Properties predicted by machine learning for possibly hypothetical materials:

crystal	symmetry	case	method	ionization potential [eV]
LiYW₂O₈(101̄) slab	No. 13	from the bulk band edges	ML-HSE	8.97
AgGaO(SO₄)	No. 15	(101) surface, from the bulk band edges	ML-HSE	7.72
Ce₄Mn₄O₁₁(001) slab	No. 6	from the bulk band edges	ML-HSE	4.32
Tl₄Ag₂Pd₃Br₈Cl₄(010) slab	No. 36	from the bulk band edges	ML-r²SCAN+rVV10	5.91
Al₄In₆As₅P₅(103) slab	No. 113	from the bulk band edges	ML-HSE	5.44
CaY₂HfSe₆(011) slab	No. 63	from the bulk band edges	ML-HSE	6.09
(Cs₃O)CdCl₃(210) slab	No. 62	from the bulk band edges	ML-HSE	5.26
NbO(SbO₄)	No. 62	(121) surface, from the bulk band edges	ML-r²SCAN	8.47